Estimates for ideal, clean interfaces

TaNi₂(001)/SiC(110) (F4̄3m) junction by ML-r2SCAN+rVV10 (remark: this method failed a lab check: work of separation) -> work of separation per unit area 3.76 J/m^2
MgSb₂O₆(100)/Si₂N₂O(010) junction by ML-r2SCAN+rVV10 -> work of separation per unit area 3.18 J/m^2
P42/mnm V8N(110) on I-42m Cu2ZnSiTe4(001) by ML-r2SCAN+rVV10 (remark: this method failed a lab check: work of separation) -> work of separation per unit area 2.54 J/m^2
P-3m1 Zr5Te6(10-10) on P-3m1 ZrTe2(0001) by ML-r2SCAN+rVV10 -> work of separation per unit area 0.26 J/m^2
Ca(111)/Ti₂Se(100) junction by ML-r2SCAN+rVV10 -> work of separation per unit area 1.72 J/m^2
P-62m Pd2Si(11-21) on I-42d CuAlTe2(110) by ML-r2SCAN+rVV10 (remark: this method failed a lab check: work of separation) -> work of separation per unit area 1.12 J/m^2
Ir(001)/TiAl-terminated Ti₃AlC(111) (antiperovskite type) by ML-r2SCAN+rVV10 (remark: this method has passed no lab check, and failed one on pairs that react) -> interface separation energy 6.42 J/m^2
TiSi₂(001) (Fddd)/TaB₂(0001) junction by ML-r2SCAN+rVV10 -> work of separation per unit area 4.78 J/m^2
ZrW₂(111)/HoTl(110) junction by ML-r2SCAN+rVV10 -> work of separation per unit area 3.53 J/m^2
Os(0001)/ScAs(100) junction by ML-r2SCAN+rVV10 -> work of separation per unit area 2.57 J/m^2
KAlF₄(001)/AlN(101̄0) junction by ML-r2SCAN+rVV10 -> work of separation per unit area 0.37 J/m^2
Mg₂GeO₄(110)/CsCl(110) junction by ML-r2SCAN+rVV10 -> work of separation per unit area 1.08 J/m^2
Cu₂ZnSiS₄(110)/SnSe(100) (Pnma) junction by ML-r2SCAN+rVV10 -> work of separation per unit area 0.31 J/m^2
P-421c Pd4S(110) on Pm-3m NbO(100) by ML-r2SCAN+rVV10 -> work of separation per unit area 3.85 J/m^2
R-3m PtCoO2(01-12) on Cmc21 BaZnF4(010) by ML-r2SCAN+rVV10 (remark: this method failed a lab check: work of separation) -> work of separation per unit area 0.73 J/m^2
P6/mmm NbAu2(10-10) on Fdd2 PtF4(010) by ML-r2SCAN+rVV10 (remark: this method failed a lab check: work of separation) -> work of separation per unit area 5.32 J/m^2